Machine-learning estimates, not calculations

Within ML-r2SCAN+rVV10, P6222 NbSi2(10-10) on Pm-3m HoMg(100) is found to have a work of separation of 3.22 J/m².
SiTe₂(0001) grown on Nb(100) was studied in ML-r2SCAN+rVV10, where its work of separation equals 3.31 J/m².
Within ML-r2SCAN+rVV10, Hf₃AlN(021) grown on Nb₅Si₃(100) is found to have a work of separation of 3.95 J/m².
Within ML-r2SCAN+rVV10, ErMg(111) grown on Sr₃P₂O₈(0001) (remark: this method failed a lab check: work of separation) is found to have a work of separation of 1.51 J/m².
YGe₃(010) grown on Nb(111) was studied in ML-r2SCAN+rVV10, where its work of separation equals 4.13 J/m².
Within ML-r2SCAN+rVV10, Fm-3m Ag(111) on Pm-3m PdCu3(100) is found to have a work of separation of 2.86 J/m².
Within ML-r2SCAN+rVV10, YbHg(111) grown on CaMg₂As₂(101̄1) (remark: this method failed a lab check: work of separation) is found to have a work of separation of 1.07 J/m².
Within ML-r2SCAN+rVV10, Cu(111) grown on Pr₂O₂Te(101) (remark: this method failed a lab check: work of separation) is found to have a work of separation of 0.93 J/m².